Surrogate-model predictions

When Cmcm SrSn(001) on top of Pm-3m TbHg(100) is calculated with estimated r2SCAN+rVV10, the work of separation (WoS) is 1.7 J/m2. When Im-3m Nb(111) on top of F-43m GaAs(100) is calculated with estimated r2SCAN+rVV10 (remark: this method failed a lab check: work of separation), the work of separation (WoS) is 3.5 J/m2. When F-43m ZnTe(100) on top of Pm-3m BaZrO3(100) is calculated with estimated r2SCAN+rVV10, the work of separation (WoS) is 1 J/m2. When Fm-3m ScSe(100) on top of P-3m1 SnS2(0001) is calculated with estimated r2SCAN+rVV10 (remark: this method failed a lab check: work of separation), the work of separation (WoS) is 1.4 J/m2. We ran estimated r2SCAN+rVV10 on P-3m1 Sb2Te(0001) on R-3m Sb2Te3(0001) (remark: this method failed a lab check: work of separation) and found that its work of separation (WoS) is 0.4 J/m2. We ran estimated r2SCAN+rVV10 on Fm-3m Co(100) on F-43m InP(110) (remark: this method failed a lab check: work of separation) and found that its work of separation (WoS) is 2.5 J/m2. When the NiGe(210) (MnP structure)–La(111) interface is calculated with estimated r2SCAN+rVV10 (remark: this method has passed no lab check, and failed one on pairs that react), the interfacial cleavage energy is 2.9 J/m2. When Pmc2_1 ScAlN2(010) [wurtzite (10-10)] on top of R-3c GaF3(01-12) is calculated with estimated r2SCAN+rVV10, the work of separation (WoS) is 1.3 J/m2. We ran estimated r2SCAN+rVV10 on P21/c Pd7Se2(001) on Fm-3m Ag(100) and found that its work of separation (WoS) is 2.1 J/m2. We ran estimated r2SCAN+rVV10 on Pnma Nb2C(201) on P63/mmc Nd(0001) and found that its work of separation (WoS) is 3.1 J/m2. When Pnma ThS2(100) on top of Fd-3m Si(100) is calculated with estimated r2SCAN+rVV10, the work of separation (WoS) is 1.4 J/m2. We ran estimated r2SCAN+rVV10 on Pm-3m NiAl(110) on top of P4_2/mnm SnO2(100) (remark: this method failed a lab check: work of separation) and found that its work of separation (WoS) is 2.3 J/m2.